Estimated by a model fitted to DFT

[ML-estimated r2SCAN+rVV10] Ta2N(10-10) on Ca3Ti2O7(110) (remark: this method failed a lab check: work of separation): work of separation (WoS) = 2.5 J/m²
[ML-estimated r2SCAN+rVV10] CdBr2(0001) [4H polytype] on Hf2N2S(0001): work of separation (WoS) = 0.2 J/m²
[ML-estimated r2SCAN+rVV10] Pa-3 PdSb2(100) on I4/mmm In(001): work of separation (WoS) = 1.1 J/m²
[ML-estimated r2SCAN+rVV10] P-3m1 Ta2C(01-11) on P4/mmm PdHg(110): work of separation (WoS) = 2.5 J/m²
[ML-estimated r2SCAN+rVV10] Pd2B(010) on LaPt2(110): work of separation (WoS) = 3.2 J/m²
[ML-estimated r2SCAN+rVV10] TmMg(110) on Ga(111): work of separation (WoS) = 2.5 J/m²
[ML-estimated r2SCAN+rVV10] LaH2(111) on Ti6O(10-10): work of separation (WoS) = 2.2 J/m²
[ML-estimated r2SCAN+rVV10] ZrRu(111) on ZnSe(110) (remark: this method failed a lab check: work of separation): work of separation (WoS) = 2.1 J/m²
[ML-estimated r2SCAN+rVV10] P21/m NbSe3(10-1) on Pm-3n Nb3Pt(110): work of separation (WoS) = 2.5 J/m²
[ML-estimated r2SCAN+rVV10] I4/mcm Mo5Ge3(100) on I41md NbP(103): work of separation (WoS) = 2.3 J/m²
[ML-estimated r2SCAN+rVV10] Fe(110) on α-silicon nitride-structured Si3N4(0001) (remark: this method failed its lab check): interfacial cleavage energy = 2.7 J/m²
[ML-estimated r2SCAN+rVV10] Rh(111) on Mo2B(101) (remark: this method has passed no lab check, and failed one on pairs that react): interfacial cleavage energy = 5.1 J/m²
[ML-estimated r2SCAN+rVV10] Ti2AlN(0001) on Ca2V2O7(001) (remark: this method failed a lab check: work of separation): work of separation (WoS) = 2.8 J/m²
[ML-estimated r2SCAN+rVV10] Mo3Ge(100) on Th(100): work of separation (WoS) = 3.5 J/m²
[ML-estimated r2SCAN+rVV10] MnPd(001) on Pt2Si(112): work of separation (WoS) = 3.5 J/m²
[ML-estimated r2SCAN+rVV10] BaHBr(001) on AgScO2(01-12): work of separation (WoS) = 0.4 J/m²
[ML-estimated r2SCAN+rVV10] Pbcn W2C(101) on Fm-3m Pb(111): work of separation (WoS) = 2.6 J/m²
[ML-estimated r2SCAN+rVV10] Fm-3m LaH2(111) on Fd-3m Ca2Nb2O7(110) (remark: this method failed a lab check: work of separation): work of separation (WoS) = 1.1 J/m²
[ML-estimated r2SCAN+rVV10] Pm-3m HfRu(111) on Pnma Pt3Ge2(101): work of separation (WoS) = 4 J/m²
[ML-estimated r2SCAN+rVV10] Ti5Si3(0001) on Hf3Ge2(110): work of separation (WoS) = 3.5 J/m²
[ML-estimated r2SCAN+rVV10] Pt(111) on N-ended tungsten carbide-structured TaN(10−12) (remark: this method has passed no lab check, and failed one on pairs that react): interfacial cleavage energy = 2.5 J/m²
[ML-estimated r2SCAN+rVV10] LaMg3(100) on Hf5Ge3(10-10): work of separation (WoS) = 2.4 J/m²
[ML-estimated r2SCAN+rVV10] Mo2N(001) on Bi2O2Se(112) (remark: this method failed a lab check: work of separation): work of separation (WoS) = 1.8 J/m²
[ML-estimated r2SCAN+rVV10] Ni3C(11-23) on HoTl(110): work of separation (WoS) = 3.3 J/m²